{"formula": "Th2Cd3YS8", "sg": "P312", "case": "Cd_Y + Y_Cd antisite pair, charge: 0", "xc": "ML-r2SCAN", "swap energy ΔE_swap for two nearby atoms [eV]": 0.05}